Machine-learning estimates, not calculations

Q: What does estimated r²SCAN+rVV10 give for P4/mmm MnGa(001) on I-42d CuInSe2(101) (remark: this method failed a lab check: work of separation)?
A: The work of separation is 2.1 J/m².

Q: What does estimated r²SCAN+rVV10 give for a W (110) [Im3̄m]/TiRu (111) [Pm3̄m] junction?
A: The work of separation is 5 J/m².

Task: estimate the estimated r²SCAN+rVV10 result for a V (111) [Im3̄m]/SrSn₂As₂ (0001) [R3̄m] junction.
Answer: work of separation 2.7 J/m²

Task: estimate the estimated r²SCAN+rVV10 result for a Na (110) [Im3̄m]/LaRu₂ (100) [Fd3̄m] junction.
Answer: work of separation 1.3 J/m²

Task: estimate the estimated r²SCAN+rVV10 result for a NaI (100) [Fm3̄m]/Si₂CN₄ (100) [Aea2] junction.
Answer: work of separation 0.5 J/m²

Task: estimate the estimated r²SCAN+rVV10 result for a MgO₂H₂ (0001) [P3̄m1]/MnTe (0001) [P6₃/mmc] junction.
Answer: work of separation 0.2 J/m²

Task: estimate the estimated r²SCAN+rVV10 result for P63/mmc Dy(10-11) on P-3m1 HfSe2(0001) (remark: this method failed a lab check: work of separation).
Answer: work of separation 1.8 J/m²

Task: estimate the estimated r²SCAN+rVV10 result for a FeRh (110) [Pm3̄m]/Sr₂GeSe₄ (010) [Ama2] junction (remark: this method failed a lab check: work of separation).
Answer: work of separation 1.4 J/m²

Task: estimate the estimated r²SCAN+rVV10 result for a NiAl (111) [Pm3̄m]/Ti₂Se (100) [Pnnm] junction.
Answer: work of separation 3.4 J/m²

Task: estimate the estimated r²SCAN+rVV10 result for Imma Zn2SnO4(001) [spinel (100)] on Fm-3m TbN(100).
Answer: work of separation 1.8 J/m²

Task: estimate the estimated r²SCAN+rVV10 result for Imma BaAg2(011) on I-42m Ag2BaGeS4(110) (remark: this method failed a lab check: work of separation).
Answer: work of separation 1.3 J/m²

Q: What does estimated r²SCAN+rVV10 give for an AlInP₂ (001) [P4̄m2] [zincblende (100)]/ZnSb (100) [Pbca] junction?
A: The work of separation is 1.1 J/m².

Q: What does estimated r²SCAN+rVV10 give for Fm-3m Ir(110) on P63/mmc BaAgP(0001) (remark: this method failed a lab check: work of separation)?
A: The work of separation is 1.4 J/m².

Q: What does estimated r²SCAN+rVV10 give for a TiW (111) [Fd3̄m] [bcc (111)]/BaTiO₃ (210) [P4mm] junction (remark: this method failed a lab check: work of separation)?
A: The work of separation is 2.7 J/m².

Task: estimate the estimated r²SCAN+rVV10 result for Fm-3m Pt(100) on Pa-3 MgSe2(110) (remark: this method failed a lab check: work of separation).
Answer: work of separation 2.4 J/m²

Task: estimate the estimated r²SCAN+rVV10 result for a V (100) [Im3̄m]/Rh₂P (111) [Fm3̄m] junction.
Answer: work of separation 4 J/m²

Task: estimate the estimated r²SCAN+rVV10 result for R-3m PtCoO2(0001) on Pm-3n Mo3Si(110).
Answer: work of separation 6.1 J/m²

Q: What does estimated r²SCAN+rVV10 give for a Mo₃Si (111) [Pm3̄n]/LaPb₃ (111) [Pm3̄m] junction?
A: The work of separation is 2.5 J/m².

Task: estimate the estimated r²SCAN+rVV10 result for a LiGa (111) [Fd3̄m]/AuSn₄ (001) [Ccce] junction.
Answer: work of separation 1.2 J/m²

Q: What does estimated r²SCAN+rVV10 give for a Co₂AlSi₂ (0001) [P3̄m1]/Y₂BiO₂ (101) [I4/mmm] junction?
A: The work of separation is 1.6 J/m².

Q: What does estimated r²SCAN+rVV10 give for a TiSe₂ (0001) [P3̄m1]/SiO₂ (001) [P4₁2₁2] junction (remark: this method failed a lab check: work of separation)?
A: The work of separation is 0.3 J/m².

Task: estimate the estimated r²SCAN+rVV10 result for Pm-3n Nb3Te(110) on P21/m PbTi3O7(100) (remark: this method failed a lab check: work of separation).
Answer: work of separation 2.3 J/m²

Q: What does estimated r²SCAN+rVV10 give for a Co₃O₄ (100) [Fd3̄m]/BaSnO₃ (100) [Pm3̄m] junction?
A: The work of separation is 2.3 J/m².

Q: What does estimated r²SCAN+rVV10 give for Bi(0001) on NbSi2(0001) (C40 structure) (remark: this method has passed no lab check, and failed one on pairs that react)?
A: The work of separation is 1.3 J/m².

Q: What does estimated r²SCAN+rVV10 give for a ScAuSn (110) [F4̄3m]/SnO₂ (110) [P4₂/mnm] junction?
A: The work of separation is 1.9 J/m².

Task: estimate the estimated r²SCAN+rVV10 result for a Fe₃O₄ (100) [Fd3̄m]/VTc (110) [Pm3̄m] junction.
Answer: work of separation 2.8 J/m²

Task: estimate the estimated r²SCAN+rVV10 result for P4mm PbTiO3(210) on I-42d AgAlTe2(110).
Answer: work of separation 1 J/m²

Q: What does estimated r²SCAN+rVV10 give for a Cr (100) [Im3̄m]/SrIn₂O₄ (100) [Pnma] junction (remark: this method failed a lab check: work of separation)?
A: The work of separation is 2.8 J/m².

Task: estimate the estimated r²SCAN+rVV10 result for a film of Rh (001) on rhenium trioxide-type ReO₃ (110) (remark: this method has passed no lab check, and failed one on pairs that react).
Answer: work of separation 1.4 J/m²

Q: What does estimated r²SCAN+rVV10 give for a Co (101̄0) [P6₃/mmc]/TaN (101̄0) [P6̄2m] junction?
A: The work of separation is 4 J/m².

Task: estimate the estimated r²SCAN+rVV10 result for P6/mmm ThNi2(10-10) on I41/amd Mo2N(101).
Answer: work of separation 5.3 J/m²

Task: estimate the estimated r²SCAN+rVV10 result for an YPd₃ (100) [Pm3̄m]/Ag (100) [Fm3̄m] junction.
Answer: work of separation 3.2 J/m²